Estimated by a model fitted to DFT

According to ML-estimated r²SCAN+rVV10, Ti2GaN(0001) [P6_3/mmc]/TlF3(101) [Pnma] (remark: this method failed a lab check: work of separation) has a work of separation of 8.9 J/m².